# Predictions of a model fitted to DFT

Pt3CrS8 in P222, #16 by ML-r2SCAN+rVV10 => Debye temperature 239 K
Zr4NiGeRh2Au3 in Cmmm, #65 by ML-r2SCAN => Debye temperature 291 K
BaSr3N2Br2 in Pmc2_1, #26 by ML-r2SCAN => Debye temperature 246 K
SrIrPdGe2 in P4/nmm, #129 by ML-r2SCAN => Debye temperature 236 K